Estimated by a model fitted to DFT

Within ML-HSE06, the 1NN complex of As substituting for Ga with C occupying one Ga site in wurtzite GaN (P63mc) is found to have an energy released by the reaction As_Ga(0) + C_Ga(+1) → As_Ga–C_Ga(+1) of 1.33 eV.

The O_Ge-Sn_Ge complex in α-Ge was studied in estimated HSE06, where its binding energy evaluated at the conduction band's bottom equals 0.59 eV.

Within ML-predicted HSE06, a hydrogen interstitial beside sodium at a gallium site in beta-Ga2O3 (C2/m) is found to have a binding energy (positive if they attract) (Na_Ga(+1) + H_i(+1) → Na_Ga–H_i(+2)) of 0.5 eV.

The Sb_Hf substitutional defect and one As atom in place of a host Hf atom side by side in hafnon, HfSiO4 was studied in surrogate HSE06 (remark: shallow levels aren't counted), where its transition level above valence band (+2/0) equals 3.29 eV.

Within ML-HSE06, an empty Sc lattice site adjacent to As on the Sc sublattice in bixbyite Sc2O3 is found to have a pair binding energy at total charge -3 of 0.49 eV.

Within ML-estimated r2SCAN, the +1 state of Ti_int in HfO2 (monoclinic) is found to have a kinetic barrier to long-range diffusion of 2.8 eV.

Within estimated HSE06, the 1NN complex of Na on the Y sublattice with a vacancy left by a missing O atom in cubic Y2O3 is found to have a fixed-charge binding energy (q = +1) of 1.31 eV.

A complex of a Cu_i interstitial and a Ni atom at an interstitial site in diamond was studied in estimated HSE06, where its binding energy with pair and constituents neutral equals 1.57 eV.

Within ML-estimated HSE06, a nearest-neighbor pair of P replacing an O atom and a K atom occupying a La site in hexagonal La2O3 (P-3m1) (remark: shallow levels aren't counted) is found to have a transition level above valence band (-2/-3) of 3.19 eV.

Within surrogate HSE06, Ga replacing a Si atom next to a Co atom at an interstitial site in 3C-SiC (F-43m) is found to have a binding energy at E_F = the conduction band's bottom of 0.66 eV.

Co atom at an interstitial site, q = +2 in α-Al2O3 was studied in ML-predicted r2SCAN, where its kinetic barrier to long-range diffusion equals 3.22 eV.

Within estimated HSE06, a complex of arsenic replacing a germanium atom and calcium at a germanium site in rutile GeO2 is found to have a binding energy with pair and constituents neutral of 3.65 eV.

A W atom occupying a Ti site beside C on the Ti site in anatase TiO2 was studied in surrogate HSE06 (remark: shallow levels aren't counted), where its ε(+3/+2) above the valence band maximum equals 0.52 eV.

Ga on N's site next to interstitial H in wurtzite AlN (P63mc) was studied in ML-estimated HSE06, where its binding energy for Ga_N(+1) + H_i(+1) → Ga_N–H_i(+2) equals 0.34 eV.

Within ML-HSE06, the Te-on-O substitution and the Be interstitial on neighbouring sites in litharge-type SnO is found to have a neutral binding energy of 0.22 eV.

Interstitial Cr atoms [+3] in cuprite Cu2O was studied in ML-estimated r2SCAN, where its energy barrier for diffusion (excluding formation) equals 0.77 eV.

The C_Te-C_i complex in cubic ZnTe was studied in ML-predicted HSE06 (remark: shallow levels aren't counted), where its energy of the 0/-2 transition above the valence band top equals 1.3 eV.

Within ML-estimated HSE06, a nearest-neighbor pair of a nickel atom at an interstitial site and germanium replacing a boron atom in BN (F-43m) (remark: shallow levels aren't counted) is found to have a transition level above valence band (+2/+1) of 1.94 eV.

A complex of Hf in place of one In atom and Sn on the In site in bixbyite In2O3 (Ia-3) was studied in ML-predicted HSE06, where its equilibrium binding energy at the conduction band's bottom equals -0.34 eV.

Mn_int in the 0 charge state in InP (zinc-blende) was studied in ML-estimated r2SCAN, where its migration barrier equals 0.63 eV.

I_As with a neighbouring V_As carrying total charge -3 in GaAs (zinc-blende) was studied in ML-r2SCAN, where its diffusion barrier equals 3.24 eV.

Within ML-estimated HSE06, a nearest-neighbor pair of Zr on the W site and Ti in place of one W atom in 2H-WSe2 is found to have a complex binding energy for total charge 0 of 0.18 eV.

Within ML-estimated HSE06, Al on the Hf site paired with Li on the Hf site in HfZrO4 (Pc) (an ordered alloy) (remark: shallow levels aren't counted) is found to have a -1/-2 transition level relative to the CBM (downward) of 4.15 eV.

Mo migration by the interstitial mechanism in ZnSe (F-43m) (zinc-blende, charge +2) was studied in surrogate r2SCAN, where its diffusion barrier equals 0.83 eV.

Within estimated HSE06, C on As's site next to Sb on B's site in cubic BAs (remark: shallow levels aren't counted) is found to have an energy of the 0/-1 transition above the valence band top of 1.74 eV.

A complex of a Re atom occupying a Si site and an extra, interstitial N atom in alpha-quartz SiO2 (P3221) was studied in surrogate HSE06, where its defect-pair binding energy for Re_Si(-1) + N_i(-1) → Re_Si–N_i(-2) equals 0.08 eV.

Si on O's site next to W on Zr's site in monoclinic ZrO2 (P21/c) was studied in estimated HSE06, where its neutral-state association energy equals 2.52 eV.

A complex of an extra K atom between lattice sites and the Na_i defect at nearest-neighbour separation in β-Si3N4 (P63/m) was studied in surrogate HSE06, where its binding energy (positive if they attract) (K_i(+1) + Na_i(-1) → K_i–Na_i(0)) equals 1.52 eV.

Within ML-HSE06, Si substituting for Sn next to a vacant O site in tetragonal rutile SnO2 is found to have a pair binding energy at total charge +2 of 0.85 eV.

Within ML-estimated HSE06, the 1NN complex of one Zn atom in place of a host La atom with Cl at a site normally held by O in rhombohedral LaAlO3 (R-3c) is found to have a binding energy at E_F = the valence band's top of 0.93 eV.

Within estimated HSE06, a complex of a Be atom at an interstitial site and an extra, interstitial Fe atom in zinc-blende AlAs (remark: shallow levels aren't counted) is found to have a location of ε(+2/+1) above the valence band edge of 1.01 eV.

Substitutional bromine on the sulfur sublattice paired with strontium on the molybdenum site in molybdenite (MoS2) (P63/mmc) was studied in ML-HSE06, where its charge-neutral pair binding energy equals 1.91 eV.